Formula  Symmetry  System  Functional  Remark  Formation energy at the VBM for charge state -1 [eV]
gamma-Mg2GeO4  -  Al(Ge), in the growth that favours it most  ML-r2SCAN with HSE06 band edges  further charges may be stable  3.23
tetragonal CdZnSe2  P-4m2  N(Se), in the growth that favours it most  ML-r2SCAN+rVV10 with HSE06 band edges  further charges may be stable  3.35